Estimates, from a fitted model

Columns: ML-estimated volume per atom [Å³ per atom]; ML-estimated formation enthalpy [eV/atom]; ML-estimated thermal conductivity [W/m·K]
Nb₅Tb₉O₅, 19.42 -1.55 8.5
HfTl₂F₆, 17.40 -3.04 0.98
Ru₂Sn₂Y, 20.2 -0.47 18.4
orthorhombic Ir₂Cd [Imma], 16.24 0.11 16.0
Ta₃Ca₂KO₁₀, 13.80 -3.14 2.18
EuNaSrGe₃O₉, 13.89 -2.51 2.92
Si₃TaTlO₉, 14.81 -2.87 2.25
SnZnNa₉Sb₅, 29.9 -0.45 0.85